Note: every value here is a machine-learned estimate of the named method's result; none was calculated or measured. Some random noise has been added.

For a single Mn atom replacing Si next to a single S interstitial in SiGe, ordered as zinc blende (the real alloy is random), the ML-estimated HSE06 neutral-state binding energy is 1.25 eV.
We consider Au(001) bonded to caesium chloride-type RuSi(110) with 12.5 atoms/nm² of H in between (remark: not checked against measurements), for which the ML-estimated r2SCAN work of separation is 0.9 J/m².
Estimated segregation energy (best interface site versus semiconductor bulk, negative values favour pile-up) for As at a site normally held by Ge at the junction of Gd3Si5 and Ge(001) (remark: an idealized interface) (ML-estimated r2SCAN): about -1.6 eV.
The pairing energy (isolated neutral defects minus neutral pair, positive if bound) that ML-estimated HSE06 assigns to the nearest-neighbour pair of Na occupying one Si site and an extra S atom between lattice sites in Si (Fd-3m) is 2.96 eV.
